Values estimated by a neural network for possibly hypothetical materials

ML-r2SCAN+rVV10 predicts that amorphous Sr14Fe11Te75 (remark: a learned potential made the glass) has a formation energy of -0.28 eV/atom.

ML-r2SCAN+rVV10 gives non-crystalline Si₀.₇₃Al₀.₂₇OxNy (N/(N+O) = 0.8) (remark: a learned potential made the glass) a formation energy of -1.48 eV/atom.

ML-r2SCAN+rVV10 gives non-crystalline ZnO-Al₂O₃-SnO₂-HfO₂ (21.2 mol% SnO₂, 17.6 mol% Al₂O₃ and 7.1 mol% HfO₂, balance ZnO) (remark: a learned potential made the glass) a formation energy of -2.29 eV/atom.

ML-r2SCAN+rVV10 predicts that non-crystalline Se₈₆S₁₄ (remark: a learned potential made the glass) has a formation energy of 0.10 eV/atom.

ML-r2SCAN+rVV10 predicts that a-Ga₄₇Ge₃₆Ag₁₇ (remark: a learned potential made the glass) has a formation energy of 0.21 eV/atom.

ML-r2SCAN+rVV10 gives amorphous Nb57Si43 oxide (remark: a learned potential made the glass) a formation energy of -2.88 eV/atom.

ML-r2SCAN+rVV10 gives non-crystalline B₈₃Zr₁₇ (2.523 g/cc) (remark: a learned potential made the glass) a formation energy of -0.16 eV/atom.

ML-r2SCAN+rVV10 predicts that non-crystalline Hf₀.₈₉Zr₀.₁₁OxNy (N/(N+O) = 0.35) (remark: a learned potential made the glass) has a formation energy of -2.99 eV/atom.

ML-r²SCAN predicts that a-Ni₆₉B₁₇C₁₄ (remark: a learned potential made the glass) has a formation energy of 0.04 eV/atom.

ML-r2SCAN+rVV10 predicts that non-crystalline As₃₇Te₃₇Sn₂₆ (remark: a learned potential made the glass) has a formation energy of 0.03 eV/atom.

ML-r2SCAN+rVV10 predicts that amorphous B89Ta11 oxide (remark: a learned potential made the glass) has a formation energy of -2.61 eV/atom.

ML-r2SCAN+rVV10 predicts that amorphous Mo77Al10La9Ti4 oxynitride with 11% N (remark: a learned potential made the glass) has a formation energy of -2.40 eV/atom.

ML-r2SCAN+rVV10 predicts that non-crystalline Si₀.₈₂H₀.₀₉B₀.₀₉ (2.262 g/cc) (remark: a learned potential made the glass) has a formation energy of 0.28 eV/atom.

ML-r2SCAN+rVV10 gives non-crystalline Si₇₀N₂₅O₅ (2.511 g/cc) (remark: a learned potential made the glass) a formation energy of -0.48 eV/atom.

ML-r²SCAN predicts that non-crystalline Si₆₆P₂₃Lu₁₁ (remark: a learned potential made the glass) has a formation energy of -0.08 eV/atom.

ML-r2SCAN+rVV10 gives non-crystalline Ge₀.₄₄Ti₀.₃Si₀.₂₆O₂ (remark: a learned potential made the glass) a formation energy of -2.49 eV/atom.

ML-r2SCAN+rVV10 gives non-crystalline In₀.₃₅Zn₀.₃₄Sn₀.₃₁O₁.₄₈₅ (remark: a learned potential made the glass) a formation energy of -1.71 eV/atom.

ML-r2SCAN+rVV10 gives non-crystalline ZrO₂-Al₂O₃ (25.8 mol% Al₂O₃, balance ZrO₂) (remark: a learned potential made the glass) a formation energy of -3.49 eV/atom.

ML-r2SCAN+rVV10 gives a-Ni₆₅B₃₅ (1.923 g/cc) (remark: a learned potential made the glass) a formation energy of -0.05 eV/atom.

ML-r2SCAN+rVV10 gives non-crystalline Se₅₂Zn₂₈Te₂₀ (remark: a learned potential made the glass) a formation energy of -0.30 eV/atom.

ML-r2SCAN+rVV10 predicts that amorphous Si75Sr19B6 oxide (remark: a learned potential made the glass) has a formation energy of -3.03 eV/atom.

ML-r2SCAN+rVV10 gives non-crystalline Hf₀.₅₄Al₀.₄₆OxNy (N/(N+O) = 0.07) (remark: a learned potential made the glass) a formation energy of -3.36 eV/atom.

ML-r2SCAN+rVV10 predicts that amorphous Si69Nb27Ba4 oxide (remark: a learned potential made the glass) has a formation energy of -2.95 eV/atom.

ML-r2SCAN+rVV10 gives non-crystalline Ge₈₆Si₁₄ (remark: a learned potential made the glass) a formation energy of 0.20 eV/atom.